Estimated by a model fitted to DFT

## MoC(10-10) (P-6m2) grown on Gd2BiO2(103) (I4/mmm)
estimated r2SCAN+rVV10 results
separation work: 1.9 J/m2

## GaS(0001) (P6_3/mmc) grown on SrCaSi(001) (Pnma)
estimated r2SCAN+rVV10 results
separation work: 0.8 J/m2

## LaPt2(111) (Fd-3m) grown on AlInP2(100) (P-4m2) [zincblende (110)]
estimated r2SCAN+rVV10 results
remark: this method failed a lab check: work of separation
separation work: 1.9 J/m2

## Fm-3m ThP(100) on Cmcm TaB(111)
estimated r2SCAN+rVV10 results
separation work: 2.4 J/m2

## Sr2NBr(10-14) (R-3m) grown on Sb2Se3(101) (Pnma)
estimated r2SCAN+rVV10 results
separation work: 0.8 J/m2

## F-43m BeSe(110) on F-43m ZnS(100)
estimated r2SCAN+rVV10 results
separation work: 0.9 J/m2

## Im-3m Cs(110) on P4/nmm LaOBr(001)
estimated r2SCAN+rVV10 results
remark: this method failed a lab check: work of separation
separation work: 0.4 J/m2

## P6/mmm NbB2(0001) on Cmcm NbB(010)
estimated r2SCAN+rVV10 results
separation work: 5 J/m2